Properties predicted by machine learning for known or invented materials (not first-principles results):

## CsSO₃Cl (P2₁/c, no. 14), F_O center
ML-r2SCAN with HSE06 band edges results
remark: further charges may be stable
(+1/0) donor level above the valence band: 2.80 eV